# A fitted model's guesses for possibly hypothetical materials

1. ScCrAs2Se6 in P21/m: ML-r2SCAN+rVV10 conduction-band effective mass 0.8 m_e